ML-r²SCAN with HSE06's shift predicts that non-crystalline Ge₀.₄₄Se₀.₃₉As₀.₁₇ (remark: a learned potential made the glass; this method failed a lab check) has an estimated Tauc gap of 0.76 eV. ML-r²SCAN+rVV10 with HSE06 band edges predicts that monolayer ZrNCl on Ni(111) (remark: this method failed a lab check) has an electron barrier of 0.17 eV.